Machine-learning estimates.

With ML-r2SCAN+rVV10 with HSE06 band edges, we obtain for the NbB2(11-20)/B6O(10-11) interface (remark: this method failed a lab check) an electron Schottky barrier of 1.26 eV.

With ML-r2SCAN+rVV10 with HSE06 band edges, we obtain for Pnma Ni2Si(001) on Pnma Sb2S3(100) (remark: this method failed a lab check) an electron Schottky barrier of 0.77 eV.

Calculations on the In(101)/ZnSnAs2(100) interface, lattice match 3 with ML-r2SCAN+rVV10 with HSE06 band edges (remark: this method failed a lab check) yield an electron Schottky barrier of 0.25 eV.

Calculations on P6/mmm CoSn(10-10) on P212121 GeF2(101) with ML-r2SCAN+rVV10 with HSE06 band edges (remark: this method failed a lab check) yield an electron Schottky barrier of 2.46 eV.

With ML-r2SCAN+rVV10 with HSE06 band edges, we obtain for the LaRu2(110)/Y3GaO6(110) interface (remark: this method failed a lab check) an electron Schottky barrier of 1.45 eV.

With ML-r2SCAN+rVV10 with HSE06 band edges, we obtain for the TaB(010)/hexagonal MoS2(0001) interface (remark: this method failed a lab check) an electron Schottky barrier of 0.59 eV.

With ML-r2SCAN+rVV10 with HSE06 band edges, we obtain for Immm V3B4(112) on P63/mmc K3Sb(0001) (remark: this method failed a lab check) an electron Schottky barrier of -0.01 eV.

With ML-r2SCAN+rVV10 with HSE06 band edges, we obtain for the LaPt2(111)/ZnF2(100) interface (remark: this method failed a lab check) an electron Schottky barrier of 0.69 eV.

Calculations on the Ta2AlC(0001)/BeAl2O4(010) interface with ML-r2SCAN+rVV10 with HSE06 band edges (remark: this method failed a lab check) yield an electron Schottky barrier of 3.24 eV.

With ML-r2SCAN+rVV10 with HSE06 band edges, we obtain for Pm-3m ScPd3(100) on R-3m La2GeI2(0001) (remark: this method failed a lab check) an electron Schottky barrier of -0.02 eV.

With ML-r2SCAN+rVV10 with HSE06 band edges, we obtain for the TiSi2(111) (Fddd)/Zn2V2O7(110) interface (remark: this method failed a lab check) an electron Schottky barrier of 0.32 eV.

With ML-r2SCAN+rVV10 with HSE06 band edges, we obtain for P63/mmc Re(0001) on Fm-3m CaTe(100), fit 2 (remark: this method failed a lab check) an electron Schottky barrier of 0.37 eV.

With ML-r2SCAN+rVV10 with HSE06 band edges, we obtain for the MnIr(112)/hexagonal GaN(11-20) interface (remark: this method failed a lab check) an electron Schottky barrier of 1.37 eV.

Calculations on P63/mmc C(0001) on P-3m1 Pr2O3(0001) with ML-r2SCAN+rVV10 with HSE06 band edges (remark: this method failed a lab check; 4f levels left out) yield an electron Schottky barrier of 3.28 eV.

Calculations on I4/mmm MoSi2(001) on Pnma YScO3(001), fit 2 with ML-r2SCAN+rVV10 with HSE06 band edges (remark: this method failed a lab check) yield an electron Schottky barrier of 2.35 eV.

Calculations on the HfC(100)/RbDyS2(10-14) interface with ML-r2SCAN+rVV10 with HSE06 band edges (remark: this method failed a lab check; 4f levels left out) yield an electron Schottky barrier of 1.30 eV.

With ML-r2SCAN+rVV10 with HSE06 band edges, we obtain for the In(101)/Si2CN4(100) interface (remark: this method failed a lab check) an electron Schottky barrier of 3.28 eV.

With ML-r2SCAN+rVV10 with HSE06 band edges, we obtain for the TiSe2(0001)/GaAs(110) interface (remark: this method failed a lab check) an electron Schottky barrier of 1.23 eV.

Calculations on the hexagonal NbN(10-10)/AlN(10-10) interface, lattice match 2 with ML-r2SCAN+rVV10 with HSE06 band edges (remark: this method failed a lab check) yield an electron Schottky barrier of 3.49 eV.

Calculations on the Cu(110)/MgGeP2(101) interface with ML-r2SCAN+rVV10 with HSE06 band edges (remark: this method failed a lab check) yield an electron Schottky barrier of 1.01 eV.

Calculations on the TbAs(100)/Pb2ZrTiO6(110) [perovskite (100)] interface with ML-r2SCAN+rVV10 with HSE06 band edges (remark: this method failed a lab check; 4f levels left out) yield an electron Schottky barrier of 0.58 eV.

Calculations on the TiAl3(112)/trigonal SiO2(01-11) interface with ML-r2SCAN+rVV10 with HSE06 band edges (remark: this method failed a lab check) yield an electron Schottky barrier of 2.97 eV.

Calculations on the HoMg(100)/CuAlS2(110) interface with ML-r2SCAN+rVV10 with HSE06 band edges (remark: this method failed a lab check; 4f levels left out) yield an electron Schottky barrier of 1.17 eV.

Calculations on I4/mcm CuAl2(110) on Ibam GeO2(010) with ML-r2SCAN+rVV10 with HSE06 band edges (remark: this method failed a lab check) yield an electron Schottky barrier of 0.62 eV.